## monoclinic RbTiSbO4 [P21/m]
ML-DFT-r2SCAN results
hole mass: 2.41 m_e

## Zn3HfTi2N6 [P3m1]
ML-DFT-r2SCAN results
hole mass: 0.68 m_e

## Ba4TaFe2AsO12 [P-1]
ML-r²SCAN+U results
hole mass: 2.56 m_e

## monoclinic MgGe2Sb2Mo6Se15 [Pc]
ML-r²SCAN+rVV10 results
hole mass: 1.69 m_e

## orthorhombic Rb2CrBr2Cl2F2 [Pmm2]
ML-r²SCAN+U results
hole mass: 2.42 m_e

## triclinic Sc4Cu3CrO12 [P1]
ML-r²SCAN+U results
hole mass: 5.7 m_e

## orthorhombic RbLuZnS3 [Cmcm]
ML-DFT-r2SCAN results
hole mass: 0.90 m_e

## Sr4ON2 [Cmc21]
ML-DFT-r2SCAN results
hole mass: 2.47 m_e

## tetragonal NiBeO2 [I-42d]
ML-r²SCAN+rVV10, averaged at 300 K results
mean hole mass: 3.08 mₑ

## triclinic Na4Gd2Be2Pd2F11 [P1]
ML-r²SCAN+rVV10 results
hole mass: 3.8 m_e

## trigonal Rb3Na3V2BiF18 [P-31c]
ML-DFT-r2SCAN results
hole mass: 38 m_e

## hexagonal SrTiGe3O9 [P-6c2]
ML-DFT-r2SCAN results
hole mass: 3.7 m_e

## tetragonal Tl2TiCl6 [P-42m]
ML-r²SCAN+rVV10 results
hole mass: 1.34 m_e

## triclinic C16H15ClP2OS [P-1]
ML-r²SCAN+rVV10 results
hole mass: 10.5 m_e

## Cs2S2 [Immm]
ML-r²SCAN+rVV10 results
hole mass: 1.76 m_e

## monoclinic Sc(NO3)3 [P21/c]
ML-DFT-r2SCAN results
hole mass: 12.9 m_e

## SrSb2O2(PO4)2 [Imm2]
ML-DFT-r2SCAN results
hole mass: 1.72 m_e

## SrCa2PtO5 [Immm]
ML-DFT-r2SCAN results
hole mass: 1.64 m_e

## Ba15Ca2In2Se4S15 [I-4m2]
ML-r²SCAN+rVV10 results
hole mass: 1.68 m_e

## orthorhombic Sr8AuAs5 [Amm2]
ML-r²SCAN+rVV10 results
hole mass: 1.18 m_e

## rhombohedral Ca4V2O9 [R-3m]
ML-r²SCAN+U results
hole mass: 5.3 m_e

## tetragonal HgZn3Se4 [P-4m2]
ML-r²SCAN+rVV10 results
hole mass: 0.64 m_e

## monoclinic Zn2InGeAsO7 [Cm]
ML-DFT-r2SCAN results
hole mass: 3.09 m_e

## orthorhombic Sm2SiB2O8 [Pbcn]
ML-DFT-r2SCAN results
hole mass: 6.6 m_e